To the reader: each result here is what a machine-learned model estimates the named functional would give, not a calculation or measurement. Some random noise has been added.

The predicted association energy for neutral pair from neutral constituents (energy cost of separating the pair) for the (Li_i–Mg_Si) defect complex in β-silicon nitride (P6_3/m), using surrogate HSE06, is about 4.6 eV.
For the binding energy (positive means attraction) for neutral defects for a pair made of a gold interstitial defect and a substitutional palladium dopant (Au_{i}–Pd_{Si}) in diamond cubic silicon (Fd-3m, No. 227), the surrogate HSE06 value is 2.28 eV.
The surrogate r2SCAN functional places the interfacial dopant segregation energy for beryllium at a site normally held by Si at the plane of contact between RhSi and Si(110) (remark: an idealized interface) at -2.1 eV.
The surrogate HSE06 value of the binding energy (isolated defects minus complex) for neutral pair from neutral constituents for the phosphorus-iron pair (P_C–Fe_i) in 4H-carborundum is 1.05 eV.
System: interstitial Al next to interstitial Cr in zinc-blende SiGe (F-43m, an ordered alloy); functional: surrogate HSE06; E$_{bind}$ for neutral pair from neutral constituents (positive = bound): 1.4 eV.
Entry for a vacancy whose nearest neighbours include one S and three Zn in germanium (Ge): surrogate HSE06 total binding energy (fully separated minus clustered, neutral charge states throughout) = about 4.9 eV.
For the ruthenium–strontium complex (Ruᵢ–Sr_Al) in B3 AlAs, the surrogate HSE06 association energy for neutral pair from neutral constituents (isolated defects minus complex) is 2.5 eV.
Q: What is the surrogate HSE06 trap binding energy (last interstitial only, all species neutral, positive if trapped) for the defect in diamond-cubic Ge (Fd-3m, #227) made by adding an extra silver atom between lattice sites to a cluster of one Sn substituted next to a vacancy? A: 3.1 eV.
The surrogate HSE06 value of the binding energy E_b (isolated defects minus complex) for neutral defects for the Ca-W pair (Ca_Ge–W_Si) in zinc-blende Si0.5Ge0.5 (F-43m, chemically ordered alloy) is 2.63 eV.
The table lists the surrogate r2SCAN dopant segregation energy (best interface site relative to the semiconductor interior, negative if the interface is preferred) for interstitial aluminum at the boundary between Ge(001) and a film of V3Ir (remark: an idealized interface) as -2.88 eV.
For Be on Y's site next to interstitial Ni in cubic Y2O3 (Ia-3), surrogate HSE06 gives the binding energy (positive if they attract) (between neutral defects) as 5.4 eV.
For the association energy (isolated defects minus complex) for neutral pair from neutral constituents for C on O's site next to Mg on La's site in rhombohedral LaAlO3 (R-3c), the surrogate HSE06 value is 0.48 eV.
We consider Bi(0001) deposited over 4.2 sulfur atoms per square nanometre on A-type sesquioxide-type La2O3(0001) (remark: this method failed a lab check: a work of adhesion's change between two substrates), for which the surrogate r2SCAN+rVV10 relaxed work of separation (impurity left on the energetically preferred surface) is about 0.30 J m⁻².
With the surrogate HSE06 functional, the sequential binding energy (energy with which the preformed neutral cluster holds one further neutral interstitial) for the manganese interstitial held at the PV cluster in germanium (Ge) works out to about 4.1 eV.
The surrogate HSE06 prediction for the association energy (isolated defects minus complex) for neutral defects of a defect pair of nitrogen at an interstitial site and a silver-for-zinc substitution (Nᵢ–Ag_Zn) in ZnTe is 0.63 eV.
Estimated association energy (neutral pair from neutral constituents, > 0 is attractive) for the $\mathrm{H_{O}}$–$\mathrm{Cu_{i}}$ pair in rutile GeO$_{2}$ (surrogate HSE06): 2.4 eV.
